Predictions of a model fitted to DFT (not simulated directly).

## Sr-terminated SrMoO3 (001) covered by Cu (111)
ML-r²SCAN+rVV10 results
remark: this method failed a lab check
work of separation: 1.27 J/m2

## (12-1) Li4Ga2O5 surface in P-1
ML-RPBE results
energy of hydrogen adsorption with the revised Perdew–Burke–Ernzerhof (RPBE) functional: 0.59 eV

## SrGa2O4 in P4122
ML-GW (G0W0@r²SCAN) results
estimated energy gap: 5.36 eV

## TaN (11-20) [P-62m] with a hexagonal BeO (11-20) overlayer
ML-r²SCAN+rVV10 results
remark: this method failed a lab check
work of separation: 1.04 J/m2

## Gd15BiO24 in R3
ML-r2SCAN meta-GGA results
effective mass of electrons: 2.8 m_0

## amorphous BN:H (66 at.% B, 26 at.% N and 8 at.% H, density 2.849 g/cm³)
ML-r²SCAN+rVV10 results
remark: a learned potential made the glass
Young's modulus (Y): 502 GPa

## KTa0.5Nb0.5O3/LaGa0.5In0.5O3 on KTa0.25Nb0.75O3(001)
an ML model of a dielectric-dependent hybrid with spin–orbit coupling results
remark: this method failed a lab check
conduction band offset ΔEc (positive if lower in KTa0.5Nb0.5O3): 2.07 eV

## In0.125Ga0.875As0.5625P0.4375–Hg0.6875Zn0.3125Se heterointerface (substrate: GaAs(001))
ML-HSE06 with spin–orbit coupling results
remark: this method failed a lab check
valence band offset ΔEv (positive if lower in Hg0.6875Zn0.3125Se): -0.06 eV